To the reader: each result here is what a machine-learned model estimates the named functional would give, not a calculation or measurement. Some random noise has been added.

We report the ML-estimated HSE pairing energy (isolated defects minus complex) for neutral pair from neutral constituents for Sn on Ga's site next to interstitial Pd in zinc-blende GaAs (F-43m) as 0.48 eV.
Method: ML-estimated HSE; property: E_b for neutral pair from neutral constituents (positive if bound); structure: a cobalt interstitial defect complexed with a sulfur interstitial defect in wurtzite AlN; value: about 3.8 eV.
In this work, the binding energy (positive if they attract) (between neutral defects) for the $\mathrm{Co_{Ti}}$–$\mathrm{Fe_{i}}$ complex in rutile (TiO$_{2}$) at the ML-estimated HSE level is 3.1 eV.
Q: What is the ML-estimated HSE E_bind for neutral pair from neutral constituents (positive means attraction) for the P-Zr pair (P(O)–Zr(i)) in rutile germanium dioxide (P42/mnm)? A: about 2.9 eV.
Using ML-estimated HSE, we find that the binding energy (positive if they attract) (between neutral defects) for the W-Zr pair (W_{i}–Zr_{i}) in ZnTe is 1.34 eV.
ML-estimated HSE binding energy E<sub>b</sub> for neutral defects (positive if bound) for a lanthanum-site vacancy paired with lithium replacing lanthanum in hexagonal La<sub>2</sub>O<sub>3</sub>: -1.2 eV.
The value we adopt for the ML-estimated HSE binding energy (positive if they attract) (between neutral defects) of N on O's site next to interstitial Ti in hexagonal La2O3 (P-3m1) is about 4.9 eV.
